1. Li4Hf3Se8 in R-3m: ML-hybrid DFT (HSE06) estimated energy gap 1.51 eV
2. ScO(TeO3) in P21/c, #14: ML-hybrid DFT (HSE06) estimated energy gap 3.74 eV
3. Ag2SnSeS2 in Cc, #9: ML-G0W0 with spin-orbit coupling estimated energy gap 0.93 eV
4. Ni6Cu2N in Pm-3m, #221: ML-hybrid DFT (HSE06) estimated energy gap 0.00 eV
5. Sr4In2GaFeS10 in P-4m2: ML-hybrid DFT (HSE06) estimated energy gap 2.34 eV
6. Y4ZnPPd3Se6 in Cmmm, #65: ML-hybrid DFT (HSE06) estimated energy gap 0.00 eV
7. BeZn2GeP2Se2 in P-4m2, #115: ML-hybrid DFT (HSE06) estimated energy gap 1.54 eV
8. MgAlAsSe in Pmn21, #31: ML-hybrid DFT (HSE06) estimated energy gap 2.78 eV
9. ZnSc6S4 in Cmcm, #63: ML-hybrid DFT (HSE06) estimated energy gap 0.00 eV
10. LaYAg2F8 in Pc, #7: ML-hybrid DFT (HSE06) estimated energy gap 4.44 eV
11. Ag4SeO5 in I4/m: ML-hybrid DFT (HSE06) estimated energy gap 0.43 eV
12. KSrUO4 in Cm: ML-hybrid DFT (HSE06) estimated energy gap 3.68 eV
13. GdCrCl6 in R3: ML-hybrid DFT (HSE06) estimated energy gap 4.01 eV
14. Ba2NiTiO5 in P63/m, #176: ML-hybrid DFT (HSE06) estimated energy gap 3.76 eV
15. Cs2Pd3(P2O7)2 in Cmc21, #36: ML-hybrid DFT (HSE06) estimated energy gap 3.37 eV
16. Ba2CBi in I-42d, #122: ML-DD-r²SCANH estimated energy gap 0.94 eV